formula & theory & remark & contact angle [degrees] \\
\hline
Sn(100)–ZrSiO$_{4}$(101) (zircon type) interface & ML-r2SCAN+rVV10 & this method failed a lab check & 74 \\